Estimated by a model fitted to DFT

HfO2 (Pca21), vacancy on the O site paired with a Na atom at an interstitial site by estimated HSE06 (remark: shallow levels aren't counted) -> transition level above valence band (+3/+1) 3.5 eV
3C-SiC, vacancy-assisted Ti on Si sites (with V_Si) with charge +1 by ML-predicted HSE06 -> migration enthalpy 5.99 eV
bulk hexagonal BN, N_B-Ti_B pair by ML-HSE06 -> fixed-charge binding energy (q = -2) 1.64 eV
wurtzite AlN, Ga_N-V_Al pair by estimated HSE06 -> association energy for Ga_N(+3) + v_Al(+1) → Ga_N–v_Al(+4) 7.05 eV